Machine-learning estimates, not calculations

Compound; Space group; Case; Functional; Remark; Result
wurtzite ZnO; P63mc; Ge on Zn's site next to interstitial Zn; ML-estimated HSE06; shallow levels aren't counted; (+2/+4) thermodynamic transition level above the valence band edge 1.16 eV
CaF₂; Fm3̄m; Ta–Sc defect pair (Ta_{Ca}–Sc_{Ca}); ML-HSE06; shallow levels aren't counted; (0/+1) thermodynamic transition level above the valence band edge 7.75 eV